* PrMg<sub>12</sub> (space group I4/mmm, no. 139): ML-r2SCAN meta-GGA Drude plasma energy ħΩ_p 4.19 eV
* Sr<sub>3</sub>Ce<sub>2</sub>ThP<sub>6</sub> (space group C2/m, no. 12), Th-on-Ce antisite defect (Th<sub>Ce</sub>): ML-r²SCAN+rVV10 with HSE06 band edges (remark: further charges may be stable) E(+1/0) - E<sub>VBM</sub> 0.12 eV
* Si<sub>34.1</sub>Sc<sub>1.8</sub>O<sub>50.7</sub>N<sub>13.5</sub> glass: an ML model of a learned potential dens. 2.48 g/cm3
* AuAl<sub>9</sub>Zn<sub>2</sub> (space group I4/mmm, no. 139): ML-r2SCAN meta-GGA B<sub>0</sub> 94 GPa
* Sr<sub>2</sub>MgO<sub>2</sub>(SO<sub>4</sub>) (space group Pmma, no. 51): ML-r²SCAN+D4 static k value 11.6
* Sr<sub>3</sub>Zn<sub>2</sub>Sb<sub>4</sub> (space group C2/m, no. 12), (221) surface: ML-r²SCAN+rVV10 work function 3.89 eV
* α-In<sub>2</sub>Se<sub>3</sub> monolayer (tetrahedral In down) in contact with Co (0001): ML-r²SCAN+rVV10 with HSE06 band edges (remark: this method failed a lab check) electron barrier height 0.14 eV
* GaAs0.375Sb0.625/In0.125Al0.1875Ga0.6875As on ZnTe(001): ML-HSE06 + spin-orbit coupling (remark: this method failed a lab check) valence-band edge of GaAs<sub>0.375</sub>Sb<sub>0.625</sub> above that of In<sub>0.125</sub>Al<sub>0.1875</sub>Ga<sub>0.6875</sub>As 0.33 eV
* LaIn(PO4)2 (space group P-3): ML-r2SCAN meta-GGA shear modulus G 40.4 GPa
* a-Al<sub>0.77</sub>La<sub>0.23</sub>O<sub>x</sub>N<sub>y</sub> (N/(N+O) = 0.47): ML-r²SCAN with HSE06's shift (remark: a learned potential made the glass; this method failed a lab check) estimated E<sub>Tauc</sub> 4.10 eV
* RaNiTeO<sub>6</sub> (space group P6<sub>3</sub>/mmc, no. 194): ML-r²SCAN+U effective mass of electrons 3.6 m_0
* SrTl4SnTeSe7 (space group R3m): ML-r²SCAN+rVV10 (remark: without LO-TO splitting) highest phonon wavenumber at q = 0 (without LO–TO splitting) 199 1/cm
* Ca<sub>6</sub>NbGa<sub>3</sub>Cu<sub>23</sub> (space group P-1, no. 2), gallium–niobium anti-site defect pair, charge: 0: ML-r2SCAN meta-GGA antisite pair formation energy (nearby sites) 0.45 eV
* U<sub>2</sub>Fe<sub>2</sub>In (space group Cmmm, no. 65): ML-r2SCAN meta-GGA formation energy from the elements 0.00 eV atom⁻¹
* Fm-3m Rh(110) on Pnma CaMnO3(001): ML-r²SCAN+rVV10 (remark: this method failed a lab check) work of separation (WoS) 2.48 J/m^2
* double perovskite Ca<sub>2</sub>InNbO<sub>6</sub>, (10-1) surface, from the bulk band edges: ML-HSE06 hybrid DFT VBM depth below vacuum 7.57 eV
* Ni<sub>9</sub>Ti<sub>2</sub>Ge (space group P4/mmm, no. 123): ML-r2SCAN meta-GGA estimated band gap 0.00 eV
* AsN (space group C2/m): ML-r2SCAN meta-GGA formation energy from the elements 0.03 eV atom⁻¹
* Al0.875Ga0.125Sb/Al0.375Ga0.625As0.4375Sb0.5625 on InP(001): ML-HSE06 + spin-orbit coupling (remark: this method failed a lab check) valence-band edge of Al<sub>0.875</sub>Ga<sub>0.125</sub>Sb above that of Al<sub>0.375</sub>Ga<sub>0.625</sub>As<sub>0.4375</sub>Sb<sub>0.5625</sub> 0.20 eV
* La<sub>9</sub>Al<sub>5</sub>Pd<sub>2</sub>Au<sub>4</sub> (space group P-3, no. 147): ML-r2SCAN meta-GGA resistivity ρ at 300 K 181 uOhm cm
* FeWO<sub>3</sub> (space group R-3, no. 148): ML-r²SCAN+U and HSE06 static k value 18.9
* O6PdPtSr3 (space group C2/c, #15): ML-HSE06 hybrid DFT estimated band gap 3.01 eV
* Hf<sub>2</sub>Ti<sub>4</sub>Mn<sub>4</sub>Co<sub>4</sub>C (space group P6<sub>3</sub>/mmc, no. 194): ML-r2SCAN meta-GGA formation energy from the elements -0.31 eV atom⁻¹
* Mo<sub>3</sub>Rh (space group Pm-3n, no. 223), (211) surface: ML-RPBE RPBE-calculated oxygen adsorption energy ΔE_O* -1.54 eV
* amorphous SiO<sub>2</sub>/HfO<sub>2</sub> stack with an oxide layer whose cations are 75% vanadium and 25% niobium: ML-r2SCAN meta-GGA (remark: a learned potential made the glass; this method failed a lab check; the HfO2 is largely crystalline) ΔV<sub>th</sub> -0.245 V
* CdS/In<sub>0.75</sub>Al<sub>0.25</sub>As<sub>0.3125</sub>P<sub>0.6875</sub>, strained to GaAs (001): ML-HSE06 + spin-orbit coupling (remark: this method failed a lab check) valence-band edge of CdS above that of In<sub>0.75</sub>Al<sub>0.25</sub>As<sub>0.3125</sub>P<sub>0.6875</sub> -1.06 eV
* InSb (space group P6<sub>3</sub>mc, no. 186), H interstitial (H<sub>i</sub>): an ML model of the study of a defect (r²SCAN+rVV10, against HSE06's band edges) (remark: further charges may be stable) energy of formation of the defect with the Fermi energy at the gap centre, in the growth limit that favours it 1.80 eV
* inverse Heusler Fe<sub>2</sub>NiSi, (110) surface: ML-RPBE RPBE-calculated carbon adsorption energy ΔE_C* 1.73 eV
* SrBi<sub>3</sub>AsS<sub>8</sub> (space group P2<sub>1</sub>/c, no. 14): ML-r²SCAN+rVV10 hole effective mass m<sub>h</sub>* 1.46 m_0
* Bi<sub>2</sub>Te<sub>3</sub> (space group R-3m, no. 166), Mg-for-Bi substitution (Mg<sub>Bi</sub>): ML-r²SCAN+rVV10 with HSE06 band edges (remark: further charges may be stable) acceptor ionization energy (0/−1) 0.00 eV
* C<sub>10</sub>H<sub>18</sub>BaS<sub>2</sub>O<sub>8</sub> (space group P2<sub>1</sub>/c, no. 14): ML-r²SCAN+rVV10 hole effective mass m<sub>h</sub>* 10.4 m_0
* CsGaOF<sub>2</sub> (space group Pbcm, no. 57): ML-r2SCAN meta-GGA hole effective mass m<sub>h</sub>* 7.4 m_0